{"formula": "Au2Cu5Pt", "sg": "I4/mmm", "xc": "ML-DFT (r2SCAN)", "G [GPa]": 52}
{"formula": "Ca4Ga3Ni", "sg": "Pmm2", "xc": "ML-DFT (r2SCAN)", "G [GPa]": 20.9}